Cr2PtS4 in P-1 was studied in ML-r²SCAN, where its maximum spin moment within an atomic sphere equals 2.67 μB.
Al3SiNi7Ge in Cmmm was studied in ML-r²SCAN, where its maximum spin moment within an atomic sphere equals 0.27 μB.
HfFe6Si4 in P-6m2 was studied in ML-r²SCAN, where its maximum spin moment within an atomic sphere equals 2.35 μB.
Within ML-r2SCAN+rVV10, MnB2S4 in C2/m is found to have a maximum spin moment within an atomic sphere of 4.17 μB.